ML-r2SCAN predicts that RuRh4In5 (space group P4/mmm) has a cohesive energy Ec of 4.44 eV/atom. ML-r2SCAN gives HfTa3Zn2 (space group P4/mmm) a cohesive energy Ec of 5.54 eV/atom. ML-r2SCAN gives As2Hf5Mg (space group I4/mcm) a cohesive energy Ec of 5.51 eV/atom. ML-r2SCAN gives BaMgGaGe2 (space group I-4m2) a cohesive energy Ec of 3.33 eV/atom. ML-r2SCAN gives MgMnO4Te (space group Cmcm) a cohesive energy Ec of 4.46 eV/atom. ML-r2SCAN predicts that Ag5Rh6Zr (space group Cmmm) has a cohesive energy Ec of 4.40 eV/atom. ML-r2SCAN gives BO3P (space group R3) a cohesive energy Ec of 5.69 eV/atom. ML-r²SCAN+rVV10 predicts that Ru2AlAs (space group P21) has a cohesive energy Ec of 5.48 eV/atom.